Compound; Functional; Remark; Ideal work of separation with unrelaxed surfaces [J/m2]
amorphous alumina–CrV interface; ML-DFT (r2SCAN); a learned potential made the glass; 2.81
amorphous hafnium oxide–largely disordered Zn₃Pt interface, with 4.5 O/nm² at the interface; ML-DFT (r2SCAN); a learned potential made the glass; 3.28
amorphous alumina–crystalline rhodium interface, with 7 O/nm² at the interface; ML-DFT (r2SCAN); a learned potential made the glass; 1.35
Si3Pt on amorphous SiO2; ML-DFT (r2SCAN); a learned potential made the glass; 0.92
ZrPd on amorphous Al2O3; ML-DFT (r2SCAN); a learned potential made the glass; 2.70
amorphous alumina–Nb₃Ir interface; ML-DFT (r2SCAN); a learned potential made the glass; 2.70
amorphous zirconia–Ti₃Sb interface; ML-DFT (r2SCAN); a learned potential made the glass; 2.64
amorphous hafnium oxide–Sn₃Cr interface; ML-DFT (r2SCAN); a learned potential made the glass; 0.57
crystalline MoTiN2 on amorphous Al2O3 with 2 O/nm² between them; ML-DFT (r2SCAN); a learned potential made the glass; 2.74
amorphous alumina–OsZr interface; ML-DFT (r2SCAN); a learned potential made the glass; 3.02
amorphous hafnium silicate–HfNi interface, with 7 O/nm² at the interface; ML-DFT (r2SCAN); a learned potential made the glass; 2.58
amorphous zirconia–BiCa interface; ML-DFT (r2SCAN); a learned potential made the glass; 2.02
crystalline Ti3BiC4 on amorphous HfO2; ML-DFT (r2SCAN); a learned potential made the glass; 1.65
amorphous zirconia–crystalline Al₃Tc interface, with 4.5 O/nm² at the interface; ML-DFT (r2SCAN); a learned potential made the glass; 3.02
amorphous hafnium oxide–crystalline Al₃Sb interface; ML-DFT (r2SCAN); a learned potential made the glass; 1.85
amorphous zirconia–crystalline OsWC₂ interface, with 7 O/nm² at the interface; ML-DFT (r2SCAN); a learned potential made the glass; 2.57
amorphous alumina–SrSb interface; ML-DFT (r2SCAN); a learned potential made the glass; 1.51
amorphous alumina–Pt₃Cu interface, with 7 O/nm² at the interface; ML-DFT (r2SCAN); a learned potential made the glass; 1.72
amorphous hafnium oxide–crystalline Ni₃ScC₄ interface; ML-DFT (r2SCAN); a learned potential made the glass; 2.45
amorphous zirconia–crystalline Ti₃YN₄ interface; ML-DFT (r2SCAN); a learned potential made the glass; 2.20
amorphous hafnium oxide–Ni₃In interface; ML-DFT (r2SCAN); a learned potential made the glass; 1.00
amorphous silica–crystalline Ag₃Nb interface; ML-DFT (r2SCAN); a learned potential made the glass; 0.57
amorphous hafnium silicate–Zr₃Rh interface; ML-DFT (r2SCAN); a learned potential made the glass; 2.65
amorphous hafnium oxide–crystalline IrZn interface, with 2 O/nm² at the interface; ML-DFT (r2SCAN); a learned potential made the glass; 2.03
amorphous alumina–InTa interface, with 2 O/nm² at the interface; ML-DFT (r2SCAN); a learned potential made the glass; 1.36
largely disordered Ni3Sr on amorphous ZrO2; ML-DFT (r2SCAN); a learned potential made the glass; 3.04
amorphous alumina–Pt₃Ni interface; ML-DFT (r2SCAN); a learned potential made the glass; 1.38
amorphous hafnium silicate–crystalline Cr₃Hf interface; ML-DFT (r2SCAN); a learned potential made the glass; 2.85
amorphous zirconia–crystalline yttrium interface; ML-DFT (r2SCAN); a learned potential made the glass; 5.00
amorphous hafnium oxide–Cu₃W interface; ML-DFT (r2SCAN); a learned potential made the glass; 1.42
amorphous zirconia–crystalline Zn₃TiN₄ interface; ML-DFT (r2SCAN); a learned potential made the glass; 2.54
amorphous alumina–largely disordered VZr interface, with 7 O/nm² at the interface; ML-DFT (r2SCAN); a learned potential made the glass; 2.56